Output of a DFT surrogate for known or invented materials (not first-principles results).

Crystal & Space group & Case & Theory & Result \\
\hline
ZrRh3O6 & Cm & (201) surface & an ML model of the study of adsorption in HSE06+D4 (starting from r²SCAN's structures) & E_ads(S) from HSE06+D4 -1.1 eV \\
aluminum germanide (Al₄Ge₃) & No. 44 & (100) facet & ML-RPBE & adsorption energy of atomic oxygen at the GGA-RPBE level -1.4 eV \\